# Values estimated by a neural network for real and hypothetical materials

ML-r2SCAN+rVV10 run on hexagonal Ti (0001)/cubic ZrRu (111), coincidence cell 2 (remark: this method failed a lab check) finished: work of separation per unit area = 4.9 J m-2
ML-r2SCAN+rVV10 run on P63/m Ca5P3O12F(10-11) on I-42d CuGaSe2(110), fit 2 (remark: this method failed a lab check) finished: work of separation per unit area = 0.6 J m-2
ML-r2SCAN+rVV10 run on Fm-3m Ir(100) on P42/mnm FeF2(101) (remark: this method failed a lab check) finished: work of separation per unit area = 2.1 J m-2
ML-r2SCAN+rVV10 run on monoclinic B4C (010)/rhombohedral AlF3 (10-14) (remark: this method failed a lab check) finished: work of separation per unit area = 1.3 J m-2
ML-r2SCAN+rVV10 run on t-ZrO2 (001)/TiSi2 (010) (Cmcm) (remark: this method failed a lab check) finished: work of separation per unit area = 2.3 J m-2
ML-r2SCAN+rVV10 run on rhombohedral MoS2 (0001)/fcc Cu (111), coincidence cell 2 (remark: this method failed a lab check) finished: work of separation per unit area = 1.1 J m-2
ML-r2SCAN+rVV10 run on B32 LiGa (111)/orthorhombic TiSi (001) (remark: this method failed a lab check) finished: work of separation per unit area = 1.7 J m-2
ML-r2SCAN+rVV10 run on cubic Cu3Au (100)/monoclinic Ir4Si5 (001) (remark: this method failed a lab check) finished: work of separation per unit area = 3.3 J m-2
ML-r2SCAN+rVV10 run on I41/a NbO2(101) on Fm-3m BaO(100) (remark: this method failed a lab check) finished: work of separation per unit area = 1.3 J m-2
ML-r2SCAN+rVV10 run on hexagonal Mg (0001)/YNi (001) (P4/mmm) (remark: this method failed a lab check) finished: work of separation per unit area = 2.3 J m-2
ML-r2SCAN+rVV10 run on I4/m Ti4O5(001) on P-421c Pd4S(001) (remark: this method failed a lab check) finished: work of separation per unit area = 3.0 J m-2
ML-r2SCAN+rVV10 run on Fm-3m Mg2Sn(110) on 4H SiC(10-10) (remark: this method failed a lab check) finished: work of separation per unit area = 2.2 J m-2
ML-r2SCAN+rVV10 run on cubic PrN (100)/monoclinic Hf2Te (001) (remark: this method failed a lab check) finished: work of separation per unit area = 1.2 J m-2
ML-r2SCAN+rVV10 run on orthorhombic YF3 (010)/tetragonal BaS3 (100) (remark: this method failed a lab check) finished: work of separation per unit area = 0.5 J m-2
ML-r2SCAN+rVV10 run on R-3m RbLuO2(0001) on P-3m1 Ta2C(01-11) (remark: this method failed a lab check) finished: work of separation per unit area = 0.4 J m-2
ML-r2SCAN+rVV10 run on body-centered cubic Mo (110)/tetragonal SnO2 (101) (remark: this method failed a lab check) finished: work of separation per unit area = 3.9 J m-2
ML-r2SCAN+rVV10 run on tetragonal MgAs4 (100)/hexagonal BeO (11-20) (remark: this method failed a lab check) finished: work of separation per unit area = 0.4 J m-2
ML-r2SCAN+rVV10 run on orthorhombic Pd2B (101)/trigonal Sb2Te (0001) (remark: this method failed a lab check) finished: work of separation per unit area = 1.3 J m-2
ML-r2SCAN+rVV10 run on Fm-3m BaTe(100) on I4/mmm Sm2O2Te(103) (remark: this method failed a lab check) finished: work of separation per unit area = 0.8 J m-2
ML-r2SCAN+rVV10 run on tetragonal SrHBr (001)/cubic ScNiSb (100) (remark: this method failed a lab check) finished: work of separation per unit area = 0.6 J m-2
ML-r2SCAN+rVV10 run on cubic Xe (110)/monoclinic As2Se3 (010) (remark: this method failed a lab check) finished: work of separation per unit area = 0.2 J m-2
ML-r2SCAN+rVV10 run on cubic K2O (111)/cubic Ge (110), coincidence cell 2 (remark: this method failed a lab check) finished: work of separation per unit area = 0.5 J m-2
ML-r2SCAN+rVV10 run on cubic Pd3Sn (111)/monoclinic SrNb2O6 (101) (remark: this method failed a lab check) finished: work of separation per unit area = 0.8 J m-2
ML-r2SCAN+rVV10 run on P4/mmm TiAlN2(110) [rock salt (100)] on P42/m La2Pd2O5(110) (remark: this method failed a lab check) finished: work of separation per unit area = 2.1 J m-2